Machine-learning estimates, not calculations

| Compound | Theory | Remark | Interfacial work of separation [J/m^2] |
|---|---|---|---|
| D019 Ti₃Al(0001) deposited on hexagonal WS₂(0001) | ML-predicted r2SCAN+rVV10 | this method failed a lab check: work of separation | 1.37 |
| Im-3m Fe(110) on P42/mnm IrO2(101) | ML-predicted r2SCAN+rVV10 | - | 3.97 |
| Fd-3m YRh2(111) on R-3m MgB9N(0001) | ML-predicted r2SCAN+rVV10 | this method failed a lab check: work of separation | 4.38 |
| orthorhombic Ru₅Si₃(010) deposited on orthorhombic LaAsTe(100) | ML-predicted r2SCAN+rVV10 | this method failed a lab check: work of separation | 1.83 |
| TiAl3-type NbGa₃(112) deposited on polar orthorhombic ZrO₂(100) | ML-predicted r2SCAN+rVV10 | this method failed a lab check: work of separation | 1.48 |
| fcc Cu(110) deposited on HfO₂(010) (Pbca) | ML-predicted r2SCAN+rVV10 | this method failed a lab check: work of separation | 1.42 |
| interface between Ti(0001) and CaMoO₄(112) (scheelite structure) | ML-predicted r2SCAN+rVV10 | this method failed a lab check: a work of adhesion's change between two substrates | 3.21 |
| P42/mnm TaO2(100) on Imm2 Cu2GeTe3(121) | ML-predicted r2SCAN+rVV10 | - | 0.95 |
| hexagonal AuSn(10-10) deposited on orthorhombic Cu₃Ge(100) | ML-predicted r2SCAN+rVV10 | - | 1.57 |
| cubic Ta₃Al₂C(110) deposited on face-centered cubic Rh(111) | ML-predicted r2SCAN+rVV10 | - | 5.38 |
| β-ZrMo₂O₈(001) deposited on orthorhombic LaRhO₃(001) | ML-predicted r2SCAN+rVV10 | - | 1.42 |
| TaN(11-20) (P-62m) deposited on TiO₂(100) (P4₂/mnm) | ML-predicted r2SCAN+rVV10 | this method failed a lab check: work of separation | 2.05 |
| interface between Pb(111) and Y₂SiO₅(001) (X2 oxyorthosilicate structure) | ML-predicted r2SCAN+rVV10 | this method failed a lab check: a work of adhesion's change between two substrates | 0.6 |
| Im-3m V(100) on P63/mmc Ti2AlN(0001) | ML-predicted r2SCAN+rVV10 | - | 4.13 |
| hexagonal Hf(10-11) deposited on hexagonal BaNiO₃(10-10) | ML-predicted r2SCAN+rVV10 | this method failed a lab check: work of separation | 5.65 |
| tetragonal Mo₃B₂(201) deposited on hexagonal Hf₂S(0001) | ML-predicted r2SCAN+rVV10 | - | 4.52 |
| orthorhombic CaTi₂O₄(001) deposited on orthorhombic Pd₂B(101) | ML-predicted r2SCAN+rVV10 | - | 2.07 |
| tetragonal CuInSe₂(101) deposited on cubic AgBr(111) | ML-predicted r2SCAN+rVV10 | - | 0.57 |
| anti-K2NiF4-type Ca₄P₂O(110) deposited on trigonal Nd₂O₂Se(01-11) | ML-predicted r2SCAN+rVV10 | - | 0.8 |
| tetragonal Nb₄O₅(100) deposited on MgCu2-type ZrW₂(110) | ML-predicted r2SCAN+rVV10 | - | 4.05 |
| cubic AuZn(100) deposited on tetragonal BAsO₄(100) | ML-predicted r2SCAN+rVV10 | this method failed a lab check: work of separation | 0.68 |
| interface between Mg(0001) and Li₂CO₃(001) (zabuyelite structure) | ML-predicted r2SCAN+rVV10 | this method failed a lab check: a work of adhesion's change between two substrates | 0.3 |
| tetragonal Nb₃Si₂(110) deposited on cubic LaPt₂(110) | ML-predicted r2SCAN+rVV10 | - | 3.94 |
| body-centered cubic Mo(110) deposited on D019 Ti₃Al(10-10) | ML-predicted r2SCAN+rVV10 | - | 4.56 |
| half-Heusler LiAlGe(110) deposited on cubic SrS(100) | ML-predicted r2SCAN+rVV10 | - | 0.41 |
| interface between Nb(110) and MgO(110) (rock salt structure) | ML-predicted r2SCAN+rVV10 | this method failed a lab check: a work of adhesion's change between two substrates | 2.1 |
| hexagonal WC(11-20) deposited on TiAl3-type NbGa₃(101) | ML-predicted r2SCAN+rVV10 | - | 3.7 |
| I4/mmm Mn2Au(103) on P4/mbm V3B2(100) | ML-predicted r2SCAN+rVV10 | - | 4.04 |
| D0a Cu₃Al(100) deposited on cubic BaNbO₃(111) | ML-predicted r2SCAN+rVV10 | - | 2.57 |
| L12 ThRh₃(110) deposited on monoclinic Nb₂Se₃(10-1) | ML-predicted r2SCAN+rVV10 | - | 2.06 |
| Fd-3m La2Hf2O7(110) on Pa-3 SrN2O6(110) | ML-predicted r2SCAN+rVV10 | - | 0.85 |
| A15 Nb₃Au(111) deposited on 3C-Ag(111) | ML-predicted r2SCAN+rVV10 | - | 2.62 |